compound & method & remark & result \\
\hline
a-La$_{2}$Zr$_{2}$O$_{7}$–monolayer MoS$_{2}$ interface & ML-r2SCAN with hybrid band edges & a learned potential made the glass; this method failed a lab check & conduction band discontinuity (La$_{2}$Zr$_{2}$O$_{7}$ relative to MoS$_{2}$) 3.3 eV \\
amorphous Nb0.6Si0.4O1.4N0.6 on 4H-SiC & ML-r2SCAN with hybrid band edges & a learned potential made the glass; this method failed a lab check & conduction band discontinuity (Nb$_{0.6}$Si$_{0.4}$O$_{1.4}$N$_{0.6}$ relative to 4H-SiC) -0.1 eV \\
amorphous Ta0.7Ho0.3O2.2 on 4H-SiC & ML-r2SCAN with hybrid band edges & a learned potential made the glass; this method failed a lab check; 4f levels left out & conduction band discontinuity (Ta$_{0.7}$Ho$_{0.3}$O$_{2.2}$ relative to 4H-SiC) 0.3 eV \\
amorphous P0.9Ho0.1O2.4 on 4H-SiC & ML-r2SCAN with hybrid band edges & a learned potential made the glass; this method failed a lab check; 4f levels left out & conduction band discontinuity (P$_{0.9}$Ho$_{0.1}$O$_{2.4}$ relative to 4H-SiC) 4.6 eV \\